Estimated by a model fitted to DFT

Crystal; Method; Work of separation per unit area [J m⁻²]
Pnma NiGe(001) on Pnma Cr3C(010); surrogate r2SCAN+rVV10; 4.24
Pm-3m YB6(111) on I4/mcm Ta2Si(112); surrogate r2SCAN+rVV10; 3.37